Estimates from a network trained on simulations for known or invented materials (not first-principles results)

With ML-DFT-r2SCAN, we obtain for a neutral Mn vacancy defect in Mn2Pd5Au (space group Cmmm) (in the manganese-rich limit) an energy of formation of 2.5 eV.
Calculations on Y2Mg24Co3Pd15 (space group P1) with ML-DFT-r2SCAN yield a formation energy from the elements of -0.5 eV/atom.
Calculations on YZrCu2As3 (space group R3m) with ML-DFT-r2SCAN yield a bulk elastic modulus of 101 GPa.
With ML-r2SCAN+rVV10, we obtain for Cu2HgSnS4 (space group Pm) a predicted band gap of 0.0 eV.
With ML-r2SCAN+rVV10, we obtain for Sr2B2N3I (space group P21) a predicted band gap of 3.3 eV.
Calculations on melt-quenched amorphous Si24.6Al7.9Sr3.2O64.3 with ML-DFT-r2SCAN (remark: a learned potential made the glass) yield a predicted band gap including tail states of 4.6 eV.
Calculations on CoGa(BO3)2 (space group R-3) with ML-DFT-r2SCAN (remark: without LO-TO splitting) yield an ω_max(Γ) of 1271 1/cm.
Calculations on RbCeZnTe3 (space group Cmcm) with ML-DFT-HSE06 yield a predicted band gap of 2.5 eV.
With ML-DFT-r2SCAN, we obtain for a neutral Te vacancy defect in TaPd6Te (space group P4/mmm) (in the tellurium-rich limit) an energy of formation of 0.8 eV.
With ML-r2SCAN with HSE06 band edges, we obtain for Ta2AlC in contact with GaAs (100) (remark: this method failed a lab check) a Schottky barrier to the conduction band of 0.4 eV.
Calculations on the interface between Rh (001) and BeAl2O4 (101) with ML-r2SCAN+rVV10 with HSE06 band edges yield a Schottky barrier to the conduction band of 4.9 eV.
With ML-r2SCAN+rVV10, we obtain for Sr2Cu2PaSe5 (space group P-6m2) a conduction-band effective mass of 4 m_0.
Calculations on bilayer LaNi2Te3 with ML-r2SCAN+rVV10 (remark: this method failed a lab check) yield a work of separation of 0.43 J m⁻².
With ML-DFT-r2SCAN, we obtain for Li2Mo3S4 (space group P-1) a predicted band gap of 1.6 eV.
Calculations on melt-quenched amorphous Ga31.1Sn3.5Ge2.3La1.9O61.2 with ML-r2SCAN+rVV10 (remark: a learned potential made the glass) yield a Young modulus of 115 GPa.
Calculations on Y4Mg3Ag (space group P4/mmm) with ML-DFT-r2SCAN yield a formation energy from the elements of -0.2 eV/atom.